# Surrogate-model predictions for known or invented materials (not simulated directly)

formula  space group  functional  result
hexagonal SrNi₄B  P6/mmm  ML-r2SCAN  ωp 3.1 eV
La2Tb6Ga9FeTc9  R-3m  ML-r2SCAN  ωp 2.1 eV
MgPd4  I4/m  ML-r2SCAN  ωp 3.5 eV
monoclinic Ta₄Pd₃S₁₆  C2/m  ML-r2SCAN+rVV10  ωp 0.9 eV
HfMnZn2  P63mc  ML-r2SCAN, from the Fermi surface  average plasma frequency 2.8 eV
rhombohedral Ge₃Mo₅As₃W₅  R-3m  ML-r2SCAN  ωp 3.4 eV
tetragonal Ho₃Cu₄Si₂Ge₂  I4mm  ML-r2SCAN  r2SCAN plasma frequency 3.4 eV
orthorhombic Zr₃Ta₁₄C₇N₇  Pbam  ML-r2SCAN  ωp 3.1 eV